Surrogate-model predictions

tetragonal MoSi2(001)/hexagonal YCu5(11-21) interface; ML-predicted r2SCAN+rVV10; work of separation 3.67 J m⁻²
I4/mmm In(001) on I4/mcm Ta2Ni(110); ML-predicted r2SCAN+rVV10; work of separation 3.07 J m⁻²
P6222 NbSi2(10-11) on P4/mmm MnPt(110); ML-predicted r2SCAN+rVV10; work of separation 3.35 J m⁻²
Im-3m K(111) on R-3m RbLaS2(0001); ML-predicted r2SCAN+rVV10 (remark: this method failed a lab check: work of separation); work of separation 0.43 J m⁻²
cubic CsPbF3(110)/rhombohedral Ga2O3(01-12) interface; ML-predicted r2SCAN+rVV10; work of separation 0.91 J m⁻²
La(111)–YPO4(100) interface; ML-predicted r2SCAN+rVV10 (remark: this method failed a lab check: a work of adhesion's change between two substrates); work of separation 1.15 J m⁻²
trigonal ZrTe2(0001)/hexagonal NbSe2(0001) interface; ML-predicted r2SCAN+rVV10; work of separation 0.32 J m⁻²
hexagonal WC(10-10)/B20 PdGa(110) interface; ML-predicted r2SCAN+rVV10; work of separation 2.79 J m⁻²
Fd-3m LaRu2(111) on Fm-3m KBr(110); ML-predicted r2SCAN+rVV10 (remark: this method failed a lab check: work of separation); work of separation 0.56 J m⁻²
cubic Ir(111)/orthorhombic LaInO3(110) interface; ML-predicted r2SCAN+rVV10 (remark: this method failed a lab check: work of separation); work of separation 1.59 J m⁻²
Pm-3m ScPt3(111) on Pnma LaInO3(110); ML-predicted r2SCAN+rVV10 (remark: this method failed a lab check: work of separation); work of separation 2.22 J m⁻²
tetragonal SrGa4(101)/zircon-type NbBO4(100) interface; ML-predicted r2SCAN+rVV10 (remark: this method failed a lab check: work of separation); work of separation 1.1 J m⁻²
Fm-3m TbN(100) on I4/mmm SnF4(001); ML-predicted r2SCAN+rVV10; work of separation 1.3 J m⁻²
fcc Pd(100)/MoSi2-type TaNi2(110) interface; ML-predicted r2SCAN+rVV10; work of separation 4.75 J m⁻²
orthorhombic Ca2SnO4(111)/orthorhombic BaTiO3(010) interface; ML-predicted r2SCAN+rVV10; work of separation 1.38 J m⁻²
rhombohedral RbLaO2(0001)/rhombohedral CdCl2(0001) interface; ML-predicted r2SCAN+rVV10; work of separation 0.2 J m⁻²
cubic CdSe(110)/rhombohedral CuAlO2(01-12) interface; ML-predicted r2SCAN+rVV10; work of separation 0.72 J m⁻²
tetragonal AlInP2(100) [zincblende (110)]/tetragonal BaTe2(112) interface; ML-predicted r2SCAN+rVV10; work of separation 0.74 J m⁻²
cubic YPt3(110)/cubic Ir(100) interface; ML-predicted r2SCAN+rVV10; work of separation 4.51 J m⁻²
bcc V(110)/C-type Gd2O3(110) interface; ML-predicted r2SCAN+rVV10 (remark: this method failed a lab check: work of separation); work of separation 2.65 J m⁻²
cubic ScSe(100)/monoclinic La2Si2O7(011) interface; ML-predicted r2SCAN+rVV10 (remark: this method failed a lab check: work of separation); work of separation 0.82 J m⁻²
rutile IrO2(101)/rosiaite-type PbSb2O6(11-20) interface; ML-predicted r2SCAN+rVV10 (remark: this method failed a lab check: work of separation); work of separation 1.58 J m⁻²
tetragonal TaO2(110)/anti-ThCr2Si2-type La2BiO2(103) interface; ML-predicted r2SCAN+rVV10; work of separation 1.41 J m⁻²
tetragonal Mo5Ge3(110)/orthorhombic Al2TiO5(010) interface; ML-predicted r2SCAN+rVV10 (remark: this method failed a lab check: work of separation); work of separation 1.31 J m⁻²